# Machine-learning estimates for known or invented materials (not calculations)

According to ML-DFT (r2SCAN), the Ti host with Ir solute at T = 600 K has a free energy of segregation to grain boundaries of -0.5 eV.
According to ML-DFT (r2SCAN), Hf$_6$PBi$_2$ in P-62m, No. 189 has a phonon-limited resistivity at 300 K of 106 μΩ cm.